Crystal; Theory; Remark; Work of separation [J/m^2]
Pt(001)/Li2SiO3(100) (lithium metasilicate structure) stack; ML-r²SCAN+rVV10; this method failed a lab check; 0.71
Ir(111) on NiSi2(110) (fluorite structure); ML-r²SCAN+rVV10; this method failed a lab check; 4.36
Fe(110) on HfO2(001) (tetragonal zirconia structure); ML-r²SCAN+rVV10; this method failed a lab check; 1.79
Ni(111)/B-terminated ScB2(11−21) (aluminium diboride structure) stack; ML-r²SCAN+rVV10; this method failed a lab check; 4.65
Pb(001)/Nb2C(01−11) (anti-CdI2 structure) stack; ML-r²SCAN+rVV10; this method failed a lab check; 1.84
Al3Sc(111) on BaO-ended BaTiO3(001) (cubic perovskite structure); ML-r²SCAN+rVV10; this method failed a lab check; 0.78
La(111) on Ti-ended Ti3SiC2(0001) (312 MAX structure); ML-r²SCAN+rVV10; this method failed a lab check; 2.88
Rh(111)/TiSi-terminated Ti5Si3(0001) (Mn5Si3 structure) stack; ML-r²SCAN+rVV10; this method failed a lab check; 5.13
Pt(001)/NiSi2(110) (fluorite structure) stack; ML-r²SCAN+rVV10; this method failed a lab check; 4.61
Mo(110)/NiGe(210) (MnP structure) stack; ML-r²SCAN+rVV10; this method failed a lab check; 3.52
Pd(111)/Na2O(111) (antifluorite structure) stack; ML-r²SCAN+rVV10; this method failed a lab check; 0.73
CuPd(110)/TaN-terminated Ta2N(11−21) (ε-Fe2N structure) stack; ML-r²SCAN+rVV10; this method failed a lab check; 3.90
K(110) on LaAlO3(10−10) (rhombohedral perovskite structure); ML-r²SCAN+rVV10; this method failed a lab check; 0.50
Rh(001)/ReO3(110) (rhenium trioxide structure) stack; ML-r²SCAN+rVV10; this method failed a lab check; 1.26
Ir(001) on ZnF2(110) (rutile structure); ML-r²SCAN+rVV10; this method failed a lab check; 0.87
Pb(111)/S-terminated Ti2SC(0001) (211 MAX structure) stack; ML-r²SCAN+rVV10; this method failed a lab check; 1.03
Pt(001)/OsB2(110) (ruthenium diboride structure) stack; ML-r²SCAN+rVV10; this method failed a lab check; 4.46
Sn(100)/GeO2(101) (rutile structure) stack; ML-r²SCAN+rVV10; this method failed a lab check; 0.96
Rh(001)/Ni2Si(100) (Co2Si structure) stack; ML-r²SCAN+rVV10; this method failed a lab check; 4.48
Ti(0001)/VB(111) (CrB structure) stack; ML-r²SCAN+rVV10; this method failed a lab check; 5.24
Sr(111)/Ti5Si3(10−10) (Mn5Si3 structure) stack; ML-r²SCAN+rVV10; this method failed a lab check; 1.81
Co(0001)/SrF2(111) (fluorite structure) stack; ML-r²SCAN+rVV10; this method failed a lab check; 0.50
NiAl(110)/Zr-terminated SrZrO3(101) (orthorhombic perovskite structure) stack; ML-r²SCAN+rVV10; this method failed a lab check; 1.45
Co(0001)/Si-terminated RuSi(111) (caesium chloride structure) stack; ML-r²SCAN+rVV10; this method failed a lab check; 3.53